Q: What does ML-r2SCAN give for a neutral O vacancy in Gd2O2Te (I4/mmm) (O-rich)?
A: The formation energy E_f is 6.65 eV.

Q: What does ML-r2SCAN give for a neutral vacancy on the O sublattice (V(O)) in Cs2 O11 Sb4 (C2/m, No. 12) (O-rich limit)?
A: The formation energy E_f is 2.92 eV.